ML-r2SCAN+rVV10 with HSE06 band edges gives Sb on In's site in ScIn8Sb7S24 (P2/c) (in the growth that favours it most) (remark: further charges may be stable) an E_form (EF at midgap) of 0.18 eV.
ML-r2SCAN+rVV10 predicts that Si28H34 (#2) has an electron effective mass m* of 1.03 m_0.
ML-r2SCAN+rVV10 with HSE06 band edges gives P63/mmc Zr3Al3C5(0001) on P42/mnm MnO2(100) (remark: this method failed a lab check) a Schottky barrier to the conduction band of 0.27 eV.
ML-r²SCAN gives SrAgGa3 (#63) a B0 of 61 GPa.
ML-r²SCAN predicts that IrMg deposited on amorphous ZrO2, interfacial oxygen 4.5 nm⁻² (remark: a learned potential made the glass; this method failed a lab check) has an eWF of 3.96 eV.
ML-r²SCAN predicts that Zr8BiAu3N12 (#53) has a B0 of 172 GPa.
ML-r2SCAN+rVV10 predicts that melt-quenched amorphous SiPMgOx (Si:P:Mg = 56:26:18) (remark: a learned potential made the glass) has a ΔEf of -2.81 eV atom⁻¹.
ML-r2SCAN+U predicts that SrSnV2O8 (P-3m1) has an electron effective mass m* of 3.3 m_0.
ML-r²SCAN gives Ba3MgTa2O9 (P-3m1) an electron effective mass m* of 0.87 m_0.
ML-r2SCAN+rVV10 predicts that bilayer Mg3Si4O10(OH)2 (remark: this method failed a lab check) has an energy per unit area required to separate the layers of 0.247 J m-2.
ML-r2SCAN+rVV10 predicts that GeO2(100) (rutile structure) covered by Ba(110) (remark: this method failed a lab check) has a reversible work per unit area to separate the interface into two free surfaces of 2.30 J m-2.
ML-r2SCAN+rVV10 predicts that KOsONCl5 (P21/m) has an electron effective mass m* of 17.2 m_0.